At the ML-r2SCAN+rVV10 level, Rb2AgBS4 in P213 shows a CBM effective mass of 3.5 m0.